Estimates for ideal, clean interfaces

{"compound": "Pt (110)/HoHg (100) interface", "method": "surrogate r²SCAN+rVV10", "work of interfacial separation [J/m²]": 5.43}
{"compound": "Pnma Ni2Ge(100) on P41212 TeO2(101)", "method": "surrogate r²SCAN+rVV10", "remark": "this method failed a lab check: work of separation", "work of interfacial separation [J/m²]": 0.82}
{"compound": "Pm-3m LaPd3(111) on Fm-3m Ag(100)", "method": "surrogate r²SCAN+rVV10", "work of interfacial separation [J/m²]": 2.17}
{"compound": "ScB2 (11-20)/AgLaOS (001) interface", "method": "surrogate r²SCAN+rVV10", "remark": "this method failed a lab check: work of separation", "work of interfacial separation [J/m²]": 2.33}
{"compound": "ZrN (100)/ZrS2 (0001) interface", "method": "surrogate r²SCAN+rVV10", "remark": "this method failed a lab check: work of separation", "work of interfacial separation [J/m²]": 1.59}
{"compound": "PtTe (0001)/RbLuO2 (10-14) interface", "method": "surrogate r²SCAN+rVV10", "remark": "this method failed a lab check: work of separation", "work of interfacial separation [J/m²]": 0.53}
{"compound": "Pnma Ni2Si(100) on Pnma PdSi(011)", "method": "surrogate r²SCAN+rVV10", "work of interfacial separation [J/m²]": 3.2}
{"compound": "YB2 (10-10)/RuAs2 (010) interface", "method": "surrogate r²SCAN+rVV10", "remark": "this method failed a lab check: work of separation", "work of interfacial separation [J/m²]": 2.82}
{"compound": "Pm-3n V3Ge(110) on Pnma CaSnO3(001)", "method": "surrogate r²SCAN+rVV10", "remark": "this method failed a lab check: work of separation", "work of interfacial separation [J/m²]": 3.97}
{"compound": "RbTmO2 (0001)/Th3N4 (0001) interface", "method": "surrogate r²SCAN+rVV10", "work of interfacial separation [J/m²]": 0.32}
{"compound": "Pd (111)/BaWO4 (101) (scheelite structure)", "method": "surrogate r²SCAN+rVV10", "remark": "this method failed a lab check: a work of adhesion's change between two substrates", "work of separation (WoS) [J/m²]": 0.66}
{"compound": "NbPd3 (001)/Cu2SiSe3 (010) interface", "method": "surrogate r²SCAN+rVV10", "remark": "this method failed a lab check: work of separation", "work of interfacial separation [J/m²]": 2.62}
{"compound": "Ga (010)/LaPO4 (001) (monazite structure)", "method": "surrogate r²SCAN+rVV10", "remark": "this method failed a lab check: a work of adhesion's change between two substrates", "work of separation (WoS) [J/m²]": 0.6}
{"compound": "AcH2 (110)/SiO2 (100) (I-42d) interface", "method": "surrogate r²SCAN+rVV10", "remark": "this method failed a lab check: work of separation", "work of interfacial separation [J/m²]": 2.27}
{"compound": "Hf3AlN (010)/Sn (101) interface", "method": "surrogate r²SCAN+rVV10", "work of interfacial separation [J/m²]": 3.23}
{"compound": "Cmcm Fe3Al2Si4(010) on P42/nmc ZrO2(100)", "method": "surrogate r²SCAN+rVV10", "remark": "this method failed a lab check: work of separation", "work of interfacial separation [J/m²]": 2.61}